Estimates from a network trained on simulations for known or invented materials (not calculations):

When C in Co at 600 K is calculated with ML-r2SCAN, the free energy of segregation to grain boundaries is -0.67 eV.